Surrogate-model predictions

Rh (001) on a Pd2Si (11−21) substrate; ML-r2SCAN+rVV10 (remark: this method has passed no lab check, and failed one on pairs that react); work of separation (WoS): 4 J m-2